Estimates, from a fitted model

# ML-estimated band-gap energy [eV]; ML-estimated highest optical mode frequency [cm-1]; ML-estimated high-frequency dielectric constant
Al0.7In0.3N: 3.69 770 4.7
CrH6O7Se: 3.14 2777 2.8
NdCoSO: 1.05 489 7.4
Ag2SrSi0.98Sn0.02S4: 2.09 518 5.7
SrGeTeSe2: 1.50 297 6.7
Sr0.03Eu2.97In2P4: 0.46 284 12
BiCuOS0.3Se0.7: 0.86 444 12
BaMoS3: 0.91 418 7.8
Ga0.66In0.34As0.28Sb0.72: 0.49 242 14
Rb0.9Cs0.1BiS2: 1.30 259 7.4
GaS0.34Se0.66: 2.25 343 7.0
Sr0.08La0.92CrO3: 3.03 711 5.1
GeS3As: 2.42 430 6.6
Cr2Fe2Bi2O9: 1.66 746 5.7
Tl0.6GaAg0.4S2: 2.46 392 5.9
MgSnCdSe4: 1.91 288 6.0
CaTa1.77Nb2.23O11: 3.76 924 4.7
K3Ga(AsS4)2: 2.36 463 4.2
Gd2Cr3CBr2Cl9: 2.67 609 3.7
CrInBiO6: 2.15 848 5.6
Pb0.98Mn0.02S: 0.49 72.0 17
O3Tl3Tm: 2.07 504 6.4
LiSnAs: 0.55 320 13
La1.8Ti0.2N0.66O2.28: 2.73 747 4.9